ML-r²SCAN+rVV10 gives C6H20N2O9Pt (P-1) an effective mass (holes) of 19.0 mₑ.

ML-r²SCAN+rVV10 gives triclinic Si4H14F2Cl2O10P2Np2 (P-1, triclinic) an effective mass (holes) of 21.8 mₑ.

ML-r2SCAN gives orthorhombic rubidium strontium bismuth oxide (RbSr2BiO5) (Immm, orthorhombic) an effective mass (holes) of 3.6 mₑ.

ML-r2SCAN predicts that tetragonal thorium cerium oxide (Th2CeO6) (P4_32_12, tetragonal) has an effective mass (holes) of 2.72 mₑ.

ML-r2SCAN gives triclinic rubidium lithium aluminum sulfide (RbLi7Al2S7) (P-1, triclinic) an effective mass (holes) of 2.78 mₑ.

ML-r²SCAN+rVV10 gives tetragonal calcium zirconium sulfide (Ca4Zr3S10) (I4/mmm, tetragonal) an effective mass (holes) of 1.03 mₑ.

ML-r²SCAN+rVV10 gives tetragonal NpSe2BrCl (P4_2mc, tetragonal) an effective mass (holes) of 3.8 mₑ.

ML-r²SCAN+rVV10 predicts that monoclinic C4H5MgN2O4P (P2_1/c, monoclinic) has an effective mass (holes) of 6.7 mₑ.

ML-r²SCAN+U predicts that Ra2MoF8 (C2/m) has an effective mass (holes) of 20.9 mₑ.

ML-r2SCAN gives Pb2O3 (Pmma) an effective mass (holes) of 1.64 mₑ.

ML-r²SCAN+rVV10 gives orthorhombic Pb2Cs2S2Se (Pmn2_1, orthorhombic) an effective mass (holes) of 0.58 mₑ.

ML-r²SCAN+rVV10 gives tetragonal Sc3CsCCl6 (P4mm, tetragonal) an effective mass (holes) of 1.59 mₑ.